| compound | space group | system | theory | remark | result |
|---|---|---|---|---|---|
| NaSc(SO4)2 | C2/m | at 300 K | ML-DFT (r2SCAN) | - | isotopically pure κ_ph 1.52 W/(m K) |
| ordered Hg0.5Cd0.5Te0.5Se0.5 | R3m | Li_{Hg} defect | ML-r2SCAN+rVV10 with HSE06 band edges | further charges may be stable | (−1/0) CTL above the VBM 0.02 eV |
| amorphous Si0.7La0.3O1.368N0.321 | - | - | ML-DFT (r2SCAN) | a learned potential made the glass | static relative permittivity ε_r 11.0 |
| Zr2Ti2N3 | C2/m | paired Ti-on-Zr and Zr-on-Ti antisites, charge: 0 | ML-DFT (r2SCAN) | - | formation energy of a pair of neighbouring anti-site defects 0.33 eV |
| β-Al1.5In0.5O3/β-Al0.75In0.25GaO3 on β-Al1.5In0.25Ga0.25O3(001) | - | - | an ML model of a dielectric-dependent hybrid with spin–orbit coupling | this method failed a lab check | valence band offset E_v(first layer) − E_v(second layer) -0.20 eV |
| ThCoOs3W | I4_1/amd | - | ML-DFT (r2SCAN) | - | room-temperature resistivity 80 uOhm cm |
| Zr6Ni2N | C2/m | paired Zr-on-Ni and Ni-on-Zr antisites, charge: 0 | ML-DFT (r2SCAN) | - | formation energy of a pair of neighbouring anti-site defects 2.33 eV |
| Ca2Ag3AsO6 | C2/m | Na_{Ca} defect | ML-r2SCAN with HSE06 band edges | further charges may be stable | (−1/0) CTL above the VBM 0.44 eV |